| compound | space group | system | method | remark | result |
|---|---|---|---|---|---|
| amorphous N-Al-Fe (32 at.% Al and 20 at.% Fe, balance N) | - | - | ML-r2SCAN meta-GGA | a learned potential made the glass; the modulus is about 15% above a fully relaxed glass's | modulus of elasticity in tension 187 GPa |
| GaAs0.4375P0.5625/In0.375Al0.4375Ga0.1875P heterojunction on GaAs(001) | - | - | ML-HSE06+SOC | this method failed a lab check | VBM of the first layer relative to the second layer 0.53 eV |
| K0.5Ag0.5NbO3/lead titanate heterojunction on KTa0.5Nb0.5O3(001) | - | - | an ML model of a dielectric-dependent hybrid+SOC | this method failed a lab check | VBM of the first layer relative to the second layer -0.73 eV |
| tin (Sn) | I41/amd | dilute Rh solute | ML-r2SCAN meta-GGA | - | solution energy E_sol (elemental solute reference) -0.41 eV |
| bcc ruthenium | - | dilute Ga solute | ML-r2SCAN meta-GGA | - | solution energy E_sol (elemental solute reference) -0.50 eV |
| monolayer TiS3 on AuAl2(111) | - | - | ML-r2SCAN+rVV10 with HSE06 band edges | this method failed a lab check | n-type SBH 0.13 eV |
| BaGeSO6 | P312 | (0001) surface | ML-r2SCAN meta-GGA | - | E_vac − E_VBM 3.40 eV |
| amorphous Si36Ga16Te44Se4 | - | - | an ML model of a learned potential | - | density (d) 4.31 g/cm^3 |
| Rb2BaThO4 | P2/m | - | ML-HSE06 hybrid DFT | - | predicted energy gap 4.11 eV |
| Mn3Zn | Pm-3n | Zn and Mn on each other's sites, charge: 0 | ML-r2SCAN meta-GGA | - | ΔE for site exchange of a nearby atom pair 0.15 eV |
| Ba4Ca2H9N3O18 | Imm2 | - | ML-HSE06 hybrid DFT | - | predicted energy gap 4.78 eV |
| Mg4Ir7Ge6 | Im-3m | (321) surface | ML-RPBE | - | E_ads of CH3 (RPBE) 0.57 eV |
| Ti6PdBi | Pm-3 | neutral Ti vacancy defect, Ti-rich | ML-r2SCAN meta-GGA | - | defect formation enthalpy ΔHf 1.82 eV |
| AlCo2SbO6 | P-6m2 | - | ML-r2SCAN meta-GGA | - | predicted energy gap 0.66 eV |
| LaZnGa2 | Cmcm | (010) facet | ML-RPBE | - | E_ads of CH3 (RPBE) 0.80 eV |
| NbRh3 on H-terminated diamond(111) | - | - | ML-r2SCAN meta-GGA | - | specific interfacial energy 1.37 J m-2 |